- HfSiO₄ covered by Mo₃Ga: ML-r²SCAN (remark: a learned potential made the glass; this method failed a lab check) EWF 4.25 eV